Formula; Theory; Remark; Density [g/cm^3]
non-crystalline (Ga2O3)0.266(SnO2)0.304(ZnO)0.266(SiO2)0.165; ML-r2SCAN+rVV10; a learned potential made the glass; 5.28
amorphous Mo47Fe45Sn8; ML-r2SCAN meta-GGA; a learned potential made the glass; 9.05
non-crystalline (SnO2)0.771(SiO2)0.188(In2O3)0.042; ML-r2SCAN+rVV10; a learned potential made the glass; 5.83
non-crystalline Ge4Sb41Te55 (at.%); ML-r2SCAN+rVV10; a learned potential made the glass; 5.83